- Ca3Ge2Mo19W15 [I4/mmm]: ML-r2SCAN interband ε2 (3 eV) 22.4
- VRu4Ga3 [I4/mmm]: ML-r2SCAN interband ε2 (3 eV) 23.4
- La3Sn2Si4 [C2/m]: ML-r2SCAN interband ε2 (3 eV) 12.8
- Si3Ag2As3Pd4 [Pmn2_1]: ML-r2SCAN interband ε2 (3 eV) 14.1
- Mo3SiB4 [Pmmm]: ML-r2SCAN interband ε2 (3 eV) 15.1
- Mg2InAs2 [P-3m1]: ML-r²SCAN+rVV10 interband ε2 (3 eV) 16.1
- Mg6Ga2Cu3Hg2 [I2_12_12_1]: ML-r2SCAN interband ε2 (3 eV) 9.1
- GdAg2Si2 [I4/mmm]: ML-r2SCAN interband ε2 (3 eV) 13.5
- ordered Mg1.5Cd1.5In2Bi [P-62m]: ML-r2SCAN interband ε2 (3 eV) 10.7
- SrHfNi2 [P4/mmm]: ML-r2SCAN interband ε2 (3 eV) 9.4
- PdMg6La2 [C2/m]: ML-r2SCAN interband ε2 (3 eV) 8.3
- Hf2GeSb3 [P-4m2]: ML-r2SCAN interband ε2 (3 eV) 21.4
- Nb5Al2Ge2Ir5 [P4/mmm]: ML-r2SCAN interband ε2 (3 eV) 21.6
- CaAu2AgGa [I-4m2]: ML-r2SCAN interband ε2 (3 eV) 4.67
- U4CrW3C6 [Cmmm]: ML-r2SCAN interband ε2 (3 eV) 15.1
- SrMnW [P-6m2]: ML-r2SCAN interband ε2 (3 eV) 13.0
- TmCaCu2Sn2 [P-3m1]: ML-r2SCAN interband ε2 (3 eV) 8.5
- ScCo2NiC [P4/mmm]: ML-r2SCAN interband ε2 (3 eV) 13.7
- BaMo6Sb8 [R-3]: ML-r²SCAN+rVV10 interband ε2 (3 eV) 18.1
- Co10Ga3Sb3 [P-62m]: ML-r2SCAN interband ε2 (3 eV) 11.6
- CuAu3Zn8 [Fmmm]: ML-r2SCAN interband ε2 (3 eV) 8.2
- SmMg5Ni15Pt7 [I4/mmm]: ML-r2SCAN interband ε2 (3 eV) 11.6
- Zn2TaO4 [I4/mmm]: ML-r²SCAN+rVV10 interband ε2 (3 eV) 0.478
- ZrRhPdZn [I-4m2]: ML-r2SCAN interband ε2 (3 eV) 17.2